Compound, Space group, Case, Functional, Remark, Result
CaRh6Si3In, P-6m2, -, ML-r²SCAN, -, bulk modulus K 188 GPa
SrGe3Te4, I4/mmm, -, ML-r2SCAN+rVV10, -, shear modulus G 30.3 GPa
Ta7Bi2MoPd2, C222, -, ML-r2SCAN+rVV10, -, shear modulus G 51 GPa
Mg3SeO6, R-3, at 300 K, ML-r²SCAN, -, isotopically pure lattice thermal conductivity 11.0 W m-1 K-1
Fm-3m SrF2 (110) deposited on Fm-3m PbS (100), -, -, ML-r2SCAN+rVV10 with HSE06 band edges, -, hole barrier from SrF2 into PbS -5.12 eV
Be3TeSe2, Cmc21, -, ML-r2SCAN and r2SCAN+rVV10, -, optical dielectric constant 6.07
CsGe2MoO9, P21/c, -, ML-r²SCAN, -, bulk modulus K 35.7 GPa
EuPdGe, P213, -, ML-r²SCAN, -, predicted electronic band gap 0.00 eV
gallium(III) nitride (GaN), P63mc, mercury substituting for gallium, "an ML model of the study of a defect (r2SCAN, against HSE06's band edges)", further charges may be stable, E_f(defect) at E_F = (E_V + E_C)/2 for the most favorable chemical potentials 4.53 eV
CoAl (110)/Mg-terminated KMgF3 (001), -, -, ML-r2SCAN+rVV10 with HSE06 band edges, -, electron Schottky barrier 4.51 eV
Ti3O, R-3c, -, ML-r²SCAN, -, average linear thermal expansion coefficient at 300 K 7.1 ppm/K
"F-43m BN(110) on P21/c LaTaO4(001), fit 2", -, -, ML-r2SCAN+rVV10 with HSE06 band edges, -, hole barrier from BN into LaTaO4 1.24 eV
Cu2TeSe3, Cc, -, ML-r²SCAN, -, m_h* 0.99 mₑ
Cs2TiAs2, Ibam, -, ML-r²SCAN, -, bulk modulus K 19.1 GPa
Fe5Si3 on SiGe(110), -, -, ML-r2SCAN with HSE06 band edges, this method failed a lab check, electron Schottky barrier 0.63 eV
CrFe2PtB4, P-3m1, -, ML-r²SCAN, -, shear modulus G 121 GPa
palladium antimonide (PdSb), P63/mmc, -, ML-PBEsol, -, predicted electronic band gap 0.00 eV
ZnInGaS4, P21/m, "(001) surface plane, from the bulk band edges", ML-HSE06, -, ionization potential 7.00 eV
Ca5Mg3Tl6Br19Cl3, P-1, -, ML-r2SCAN+rVV10, -, m_h* 2.43 mₑ
LiY8V4Co3Sb12O34, R3c, -, ML-r²SCAN, -, bulk modulus K 83 GPa
Cs2BrH2, I4/mmm, (112) surface plane, ML-r2SCAN+rVV10, -, specific surface energy 0.21 J m⁻²
P63/mmc Mg(0001) on Fm-3m PbS(111), -, -, ML-r2SCAN+rVV10, this method failed a lab check, work per unit area to separate the interface into two free surfaces 0.54 J m⁻²
interface of β-(InxGa1−x)2O3 (x = 0.25) with β-Al1.25In0.5Ga0.25O3 on a (−201) β-Ga2O3 substrate, -, -, an ML model of a dielectric-dependent hybrid + spin-orbit coupling, this method failed a lab check, hole barrier from β-In0.5Ga1.5O3 into β-Al1.25In0.5Ga0.25O3 0.25 eV
Ca2Pd4GaAs3, P-4m2, -, ML-r²SCAN, -, plasma energy 4.40 eV